# ML estimates for materials that may not exist

With ML-r²SCAN+rVV10 with HSE06 band edges, we obtain for platinum (001) on a wurtzite-type zinc oxide (10−10) substrate an electron barrier of 0.66 eV.

With ML-r²SCAN+rVV10, we obtain for trigonal NaLi3Sr2S4 (P3m1) a mean electron mass of 0.60 electron masses.